Approximate values from a learned model:

When the tetragonal LiAuO(110) surface (space group I4/mmm) is calculated with ML-DFT (r2SCAN), the ionization potential (IP) is 4.7 eV.